{"compound": "Lu on amorphous Al2O3 with 7 O/nm² between them", "method": "ML-r²SCAN", "remark": "a learned potential made the glass; this method failed a lab check", "effective metal work function [eV]": 3.18}
{"compound": "a-Al₂O₃ with a Ru₃Cu metal gate", "method": "ML-r²SCAN", "remark": "a learned potential made the glass; this method failed a lab check", "effective metal work function [eV]": 4.39}
{"compound": "a-HfO₂ with a Cd₃Ta metal gate", "method": "ML-r²SCAN", "remark": "a learned potential made the glass; this method failed a lab check", "effective metal work function [eV]": 3.74}
{"compound": "a-Al₂O₃ with an InW metal gate", "method": "ML-r²SCAN", "remark": "a learned potential made the glass; this method failed a lab check", "effective metal work function [eV]": 4.12}
{"compound": "a-ZrO₂ with a crystalline Ru₃Cr metal gate, with 4.5 O/nm² at the interface", "method": "ML-r²SCAN", "remark": "a learned potential made the glass; this method failed a lab check", "effective metal work function [eV]": 4.64}
{"compound": "a-Al₂O₃ with an InLa metal gate", "method": "ML-r²SCAN", "remark": "a learned potential made the glass; this method failed a lab check", "effective metal work function [eV]": 3.39}
{"compound": "a-Al₂O₃ with a HfNi metal gate, with 2 O/nm² at the interface", "method": "ML-r²SCAN", "remark": "a learned potential made the glass; this method failed a lab check", "effective metal work function [eV]": 3.79}
{"compound": "Mo3Ni on amorphous ZrO2", "method": "ML-r²SCAN", "remark": "a learned potential made the glass; this method failed a lab check", "effective metal work function [eV]": 4.09}